Estimated by a model fitted to DFT

Task: estimate the ML-predicted r2SCAN+rVV10 result for a CrB-type TaB (111)/rhombohedral AgScO2 (01-12) junction (remark: this method failed a lab check: work of separation).
Answer: W_sep 2.05 J/m2

Q: What does ML-predicted r2SCAN+rVV10 give for a tetragonal Mo2B (001)/orthorhombic In4Se3 (010) junction (remark: this method failed a lab check: work of separation)?
A: The W_sep is 1.73 J/m2.

Q: What does ML-predicted r2SCAN+rVV10 give for a C15 HfMo2 (111)/orthorhombic Ti6Ge5 (110) junction?
A: The W_sep is 4.53 J/m2.

Q: What does ML-predicted r2SCAN+rVV10 give for a cubic NaCl (110)/hexagonal AgCoO2 (10-10) junction?
A: The W_sep is 0.51 J/m2.

Q: What does ML-predicted r2SCAN+rVV10 give for a cubic CoAl (100)/tetragonal BaMoO4 (001) junction (remark: this method failed a lab check: work of separation)?
A: The W_sep is 1.76 J/m2.

Task: estimate the ML-predicted r2SCAN+rVV10 result for an orthorhombic Pd3B (001)/trigonal Sb2Te (0001) junction.
Answer: W_sep 1.43 J/m2

Q: What does ML-predicted r2SCAN+rVV10 give for a cubic TiRu (111)/rhombohedral IrF3 (01-12) junction (remark: this method failed a lab check: work of separation)?
A: The W_sep is 2.98 J/m2.

Task: estimate the ML-predicted r2SCAN+rVV10 result for a fcc Au (110)/trigonal IrGe4 (10-11) junction.
Answer: W_sep 2.03 J/m2